Surrogate-model predictions

formula, functional, remark, work of separation per unit area [J m-2]
Fm-3m ErAs(100)/Pm-3m CsCl(100) interface, ML-r²SCAN+rVV10, this method failed a lab check: work of separation, 0.53
P4/mbm Ta3B2(111) on P-3m1 MgBe2N2(10-11), ML-r²SCAN+rVV10, this method failed a lab check: work of separation, 2.09